Properties predicted by machine learning (not calculations)

Sc2O2Se (space group P63/mmc), at 300 K
functional: ML-r2SCAN
anharmonic phonon line width in % of frequency (heat-capacity-weighted average): 1.23